Estimated by a model fitted to DFT

Within surrogate r2SCAN+rVV10, a film of VIr<sub>3</sub>(111) on Tl(0001) is found to have a work of separation of 2.28 J/m².

Within surrogate r2SCAN+rVV10, P213 RhSi(100) on I-42m V3S(100) is found to have a work of separation of 3.25 J/m².

Within surrogate r2SCAN+rVV10, the Zn(0001)–Y<sub>2</sub>O<sub>3</sub>(110) interface (remark: this method failed a lab check: a work of adhesion's change between two substrates) is found to have a work of separation of 1.12 J/m².

Within surrogate r2SCAN+rVV10, Cd(0001) on ZrSi(210) (FeB structure) (remark: this method has passed no lab check, and failed one on pairs that react) is found to have a work of separation of 1.54 J/m².

Within surrogate r2SCAN+rVV10, P63mc ZnO(11-20) on Pnna SnWO4(010) is found to have a work of separation of 0.81 J/m².

a film of CdZnTe<sub>2</sub>(001) [zincblende (100)] on PbSe(100) was studied in surrogate r2SCAN+rVV10, where its work of separation equals 0.57 J/m².

Within surrogate r2SCAN+rVV10, Fddd TiSi2(001) on Fd-3m ZrMo2(111) is found to have a work of separation of 4.67 J/m².

Within surrogate r2SCAN+rVV10, a film of Pt<sub>3</sub>Si(11-1) on NiS(10-11) is found to have a work of separation of 2.43 J/m².